Estimates, from a fitted model

# ML-estimated band gap energy [eV]
Rb₂SiSe₃, 2.7
HgY₂Te₄, 0.73
AgNd₃As₂Se₂, 0.8
NH4FeBr3, 3.2
Ga0.43Al3.57SiC4, 2.4
LiTbTl₄Te₄, 0.79
SmIO, 4.3
AgHg₂GaS₄, 1.4